Approximate values: calculated results with some random noise added.

For Sn_Ga or Sn_In at the In0.5Ga0.5As/InP(001) interface (1.43×10¹⁴/cm²), we find the approximate r2SCAN segregation energy (from the interior of In0.5Ga0.5As) to be 0.09 eV.
We report the approximate HSE06 binding energy (positive if they attract) (between neutral defects) for the B-F pair (B_Si–F_O) in low quartz (SiO2) (remark: the host may rearrange around F_O(0)) as 6.32 eV.
Method: approximate HSE06; property: transition level below conduction band (0/-1); structure: interstitial F next to interstitial F in bixbyite In2O3 (Ia-3) (remark: F_i–F_i(0) can rearrange into a lower defect; F_i–F_i can rearrange into a lower defect); value: about 1.79 eV.
As for the Ti-Y pair (Ti_Al–Y_Al) in AlN, the binding energy (positive if they attract) (Fermi level at the conduction band's bottom) with approximate HSE06 comes out at 0.2 eV.
For the B-F pair (B_Si–F_i) in 4H-SiC (remark: B_Si–F_i can rearrange into a lower defect), the binding energy (positive if they attract) (B_Si(-1) + F_i(-1) → B_Si–F_i(-2)) expected from approximate r2SCAN is about -0.5 eV.
We report the approximate r2SCAN partition energy (inside Si0.75Ge0.25 less inside Si) for Be substituting for Ge or Si at the Si0.75Ge0.25/Si(001) heterointerface (1.69×10¹⁴/cm²) (remark: the alloy is an ordered stand-in) as about -0.37 eV.
